Surrogate-model predictions

[surrogate HSE06] wurtzite AlN, complex of an extra N atom between lattice sites and substitutional W on the Al site at nearest-neighbour separation: energy released by the reaction W_Al(+1) + N_i(0) → W_Al–N_i(+1) = 2.49 eV
[surrogate HSE06] orthorhombic Si2N2O, nearest-neighbour configuration of an empty N lattice site and substitutional S on the O site: binding energy (positive if they attract) (between neutral defects) = 0.72 eV
[estimated HSE06] β-Ga2O3 (C2/m), complex of Ge on the Ga site and a Ni atom occupying a Ga site: complex binding energy with E_F at mid-gap = 0.4 eV
[ML-HSE06] silicon, Cr at an interstitial site in the first coordination shell of the Si_i defect: pair binding energy (Cr_i(+1) + Si_i(-1) → Cr_i–Si_i(0)) = 2.24 eV
[surrogate HSE06] alpha-quartz SiO2 (P3221), O at a site normally held by Si with the F_O substitutional defect as its nearest neighbour: binding energy (positive if they attract) (F_O(+1) + O_Si(-2) → F_O–O_Si(-1)) = 5.99 eV
[ML-estimated HSE06] germanium, F on Ge's site next to interstitial F: binding energy for E_F pinned at the valence band's top = 2.28 eV
[ML-predicted HSE06] monoclinic HfO2, Na atom occupying a Hf site beside a Li_Hf substitution: binding energy (positive if they attract) (between neutral defects) = 1.47 eV
[surrogate HSE06] β-Si3N4, Al_Si-Y_Si complex: binding energy (positive if they attract) (between neutral defects) = 0.52 eV
[ML-predicted HSE06] InGaZnO4 (P2/m), single Sn atom replacing Zn and Li at a site normally held by In side by side, an ordered alloy: binding energy (positive if they attract) (Li_In(-2) + Sn_Zn(+2) → Li_In–Sn_Zn(0)) = 1.4 eV
[ML-HSE06] 2H-MoS2, Zn-on-Mo substitution in the first coordination shell of one H atom in an interstitial position: binding energy (positive if they attract) (between neutral defects) = 1.74 eV
[ML-estimated HSE06] 4H-SiC (P63mc), nearest-neighbor pair of a K atom at an interstitial site and a vacancy on the Si site: binding energy of the complex formed via v_Si(0) + K_i(+1) → v_Si–K_i(+1) = 1.06 eV
[ML-HSE06] alpha-GaN, Mn_Ga substitutional defect in the first coordination shell of the P_N substitutional defect: energy gain upon Mn_Ga(-1) + P_N(0) → Mn_Ga–P_N(-1) = 0.12 eV
[surrogate HSE06] Hf0.5Zr0.5O2 in hafnia's polar orthorhombic form, with Hf and Zr in alternate (001) planes, Al on Hf's site next to interstitial Cu: binding energy (attraction positive) for Al_Hf(0) + Cu_i(+2) → Al_Hf–Cu_i(+2) = 1.09 eV
[surrogate HSE06] cassiterite (SnO2), Al replacing a Sn atom paired with a F_i interstitial: fixed-charge binding energy (q = -2) = -0.27 eV
[ML-HSE06] baddeleyite (ZrO2), one F atom in an interstitial position as a nearest neighbour of a single O vacancy: energy released by the reaction v_O(0) + F_i(-1) → v_O–F_i(-1) = 0.75 eV
[ML-HSE06] h-BN (P63/mmc), Li interstitial beside a C interstitial: reaction energy gain for C_i(+1) + Li_i(+1) → C_i–Li_i(+2) = -0.59 eV